Learned estimates of DFT results for possibly hypothetical materials (not calculations):

a-Al₂O₃/TiPt interface / ML-r²SCAN (remark: a learned potential made the glass; this method failed a lab check) / gate electrode EWF 4.1 eV
crystalline Hf3TaN4 on amorphous ZrO2 / ML-r²SCAN (remark: a learned potential made the glass; this method failed a lab check) / gate electrode EWF 4.1 eV
crystalline NbVC2 on amorphous ZrO2 / ML-r²SCAN (remark: a learned potential made the glass; this method failed a lab check) / gate electrode EWF 4.2 eV
a-ZrO₂/Hf₃Al interface / ML-r²SCAN (remark: a learned potential made the glass; this method failed a lab check) / gate electrode EWF 3.7 eV
a-ZrO₂/Nb₃Sb interface, with 2 interfacial O atoms per nm² / ML-r²SCAN (remark: a learned potential made the glass; this method failed a lab check) / gate electrode EWF 4.0 eV
a-ZrO₂/IrY interface, with 4.5 interfacial O atoms per nm² / ML-r²SCAN (remark: a learned potential made the glass; this method failed a lab check) / gate electrode EWF 3.6 eV
a-HfO₂/crystalline Nb₃HfC₄ interface, with 2 interfacial O atoms per nm² / ML-r²SCAN (remark: a learned potential made the glass; this method failed a lab check) / gate electrode EWF 5.0 eV
a-HfSiO₄/crystalline ScFe interface, with 4.5 interfacial O atoms per nm² / ML-r²SCAN (remark: a learned potential made the glass; this method failed a lab check) / gate electrode EWF 3.8 eV
a-Al₂O₃/crystalline Hf₃IrN₄ interface / ML-r²SCAN (remark: a learned potential made the glass; this method failed a lab check) / gate electrode EWF 4.9 eV
a-ZrO₂/largely disordered Al₃Mn interface, with 4.5 interfacial O atoms per nm² / ML-r²SCAN (remark: a learned potential made the glass; this method failed a lab check) / gate electrode EWF 3.6 eV
a-HfO₂/IrSb interface / ML-r²SCAN (remark: a learned potential made the glass; this method failed a lab check) / gate electrode EWF 4.8 eV
a-HfSiO₄/crystalline Hf₃AlN₄ interface / ML-r²SCAN (remark: a learned potential made the glass; this method failed a lab check) / gate electrode EWF 4.6 eV
a-HfO₂/CuSc interface, with 7 interfacial O atoms per nm² / ML-r²SCAN (remark: a learned potential made the glass; this method failed a lab check) / gate electrode EWF 3.5 eV
largely disordered Au3Ca on amorphous Al2O3 / ML-r²SCAN (remark: a learned potential made the glass; this method failed a lab check) / gate electrode EWF 4.0 eV
a-HfO₂/Ga₃Y interface, with 2 interfacial O atoms per nm² / ML-r²SCAN (remark: a learned potential made the glass; this method failed a lab check) / gate electrode EWF 3.7 eV
a-ZrO₂/BaW interface / ML-r²SCAN (remark: a learned potential made the glass; this method failed a lab check) / gate electrode EWF 3.5 eV
a-HfO₂/crystalline CrNb interface / ML-r²SCAN (remark: a learned potential made the glass; this method failed a lab check) / gate electrode EWF 3.8 eV
a-ZrO₂/In₃Ni interface / ML-r²SCAN (remark: a learned potential made the glass; this method failed a lab check) / gate electrode EWF 4.0 eV
largely disordered Cd on amorphous Al2O3 / ML-r²SCAN (remark: a learned potential made the glass; this method failed a lab check) / gate electrode EWF 3.9 eV
a-Al₂O₃/Mo₃Ga interface, with 7 interfacial O atoms per nm² / ML-r²SCAN (remark: a learned potential made the glass; this method failed a lab check) / gate electrode EWF 5.0 eV
a-SiO₂/crystalline TiYC₂ interface / ML-r²SCAN (remark: a learned potential made the glass; this method failed a lab check) / gate electrode EWF 3.4 eV
a-SiO₂/crystalline V₃ScN₄ interface / ML-r²SCAN (remark: a learned potential made the glass; this method failed a lab check) / gate electrode EWF 3.7 eV
a-Al₂O₃/crystalline Nb₃ZrC₄ interface / ML-r²SCAN (remark: a learned potential made the glass; this method failed a lab check) / gate electrode EWF 4.0 eV
a-HfO₂/NiSc interface, with 4.5 interfacial O atoms per nm² / ML-r²SCAN (remark: a learned potential made the glass; this method failed a lab check) / gate electrode EWF 3.6 eV